A fitted model's guesses.

## aluminum molybdenum oxide Al2MoO6 [I41/acd, No. 142], aluminum vacancy, growth conditions giving the lowest defect formation energy
ML-r2SCAN with HSE06 band edges results
remark: further charges may be stable
formation energy with Fermi level at valence band top (charge +1): 3.70 eV